Estimates, from a fitted model

ML-estimated polycrystalline bulk modulus [GPa]:
Y0.97La0.03As0.994P0.006O4 is 140
In2Ta3Se6 is 55
Zn2O is 79
Al0.89B1.99C0.01 (P6/mmm) is 170
Os2Sb is 220
TbAlRh is 110
PIn4O12 is 90
Sr(BrO3)2 is 32